According to ML-r2SCAN, ScNiRhPd3 in I4/mmm has an electrical resistivity at 300 K of 16 micro-ohm cm.

According to ML-r2SCAN with hybrid band edges, amorphous Al0.6Ta0.4O1.63N0.18 on GaN (remark: a learned potential made the glass; this method failed a lab check) has an electron injection barrier of 1.7 eV.